Predictions of a model fitted to DFT for real and hypothetical materials (not first-principles results).

[ML-DFT-r2SCAN] amorphous Si₂₉.₅Mg₈.₈O₄₉.₃N₁₂.₃ (remark: a learned potential made the glass): formation energy = -2.48 eV/atom
[ML-r2SCAN+rVV10 with HSE06 band edges] aluminum antimonide (100) [F-43m] covered by PaAs (100) [Fm-3m] (remark: this method failed a lab check): electron barrier = 0.97 eV
[ML-r2SCAN+rVV10] a-(Al2O3)0.562(SiO2)0.359(BaO)0.078 (remark: a learned potential made the glass): formation energy = -3.16 eV/atom
[ML-DFT-HSE06] GdY3Te4I4 (space group Cmm2): predicted band gap = 2.16 eV
[ML-r2SCAN+rVV10] CoAl(110) on MoC(10−10) (tungsten carbide structure) (remark: this method failed a lab check): work of separation = 4.47 J/m²
[ML-DFT-r2SCAN] orthorhombic dicobalt phosphide, (112) face: surface energy = 1.80 J/m²
[ML-DFT-r2SCAN] Cr5 Se8 Tl1 (space group P-3m1), at 300 K: isotopically pure lattice thermal conductivity = 1.86 W/(m K)
[ML-r2SCAN+rVV10 with HSE06 band edges] I41/amd HfSiO4(101) on R-3m KErTe2(0001) (remark: 4f levels left out): valence offset (film less substrate) = -3.68 eV
[ML-r2SCAN+rVV10] Mg-terminated magnesium diboride (0001)–titanium aluminide (101) interface (remark: this method failed a lab check): work of separation = 2.57 J/m²
[ML-DFT-r2SCAN] stack with a mixed oxide of tungsten (75%) and thorium (25%) between amorphous SiO2 and amorphous HfO2 (remark: a learned potential made the glass; this method failed a lab check; the HfO2 is largely crystalline): threshold shift = -0.235 V
[ML-RPBE] Au1 Ni1 Ti1 (space group P-62m), (11-21) face: adsorption energy of CO by RPBE = -1.51 eV
[ML-r2SCAN+rVV10] F6 K2 Se1 (space group Fm-3m): hole mass = 5.3 m_e
[ML-r2SCAN on a learned potential's paths] Ba1 Fe2 In9 (space group P6/mmm), barium diffusion via vacancies, path: the easiest: migration barrier = 1.81 eV
[an ML model of a learned potential] amorphous Si51Mg34Ta15 oxide: density = 3.47 g/cm³
[ML-r2SCAN+rVV10 with HSE06 band edges] sodium fluoride (100) [Fm-3m]/thorium tetrachloride (100) [I4_1/amd] heterostructure: valence offset (film less substrate) = 0.15 eV
[ML-DFT-r2SCAN] interface between Ta3Sn and H-terminated diamond (110): interface energy = 0.67 J/m²
[ML-DFT-HSE06] Be4 Cd1 Po4 Se1 (space group I-4): predicted band gap = 2.09 eV
[ML-DFT-r2SCAN] Ba1 Ca1 Cu1 F6 (space group Imma): formation energy = -3.35 eV per atom
[ML-DFT-r2SCAN] La6 Rh1 Ru1 Sn2 (space group I4/mmm): predicted band gap = 0.00 eV
[ML-r2SCAN+rVV10 with HSE06 band edges] lanthanum indate (001)–bismuth (0001) interface: electron barrier = 1.84 eV
[ML-DFT-r2SCAN] amorphous B79Ac21 oxynitride with 50% N (remark: a learned potential made the glass): static dielectric constant = 9.3
[ML-DFT-r2SCAN] Al (space group I4/mmm), (110) surface: work function = 4.15 eV
[ML-DFT-r2SCAN] FeBe (space group P213), (201) surface: surface energy = 2.62 J/m²
[ML-r2SCAN+rVV10 with HSE06 band edges] strontium oxide (100) [Fm-3m]/scandium niobate (110) [P2/c] heterostructure: valence offset (film less substrate) = 1.18 eV
[ML-r2SCAN+rVV10] Be2 O4 Pd1 (space group Cm), (100) face: surface energy = 1.51 J/m²
[ML-r2SCAN+rVV10] a-Al0.57Hf0.43O1.541N0.116 (remark: a learned potential made the glass): formation energy = -3.30 eV/atom
[ML-DFT-r2SCAN] Co2C (space group P63mc): phonon-limited resistivity at 300 K = 37.2 μΩ cm
[ML-r2SCAN+rVV10] ordered ScSe0.8S0.2 (space group I4/mmm): bulk modulus = 92 GPa
[ML-DFT-r2SCAN] Au1 N3 Sb2 (space group Fmmm): bulk modulus = 63 GPa
[ML-r2SCAN+rVV10] zinc metatitanate (0001)–potassium (110) interface (remark: this method failed a lab check): work of separation = 1.07 J/m²
[ML-r2SCAN with HSE06's shift] amorphous Y72Co18Ti10 oxide (remark: a learned potential made the glass; this method failed a lab check): predicted Tauc gap = 4.22 eV
[ML-DFT-r2SCAN] Bi1 Na1 O5 Si1 (space group P-1), (13-2) face: ionization energy = 6.29 eV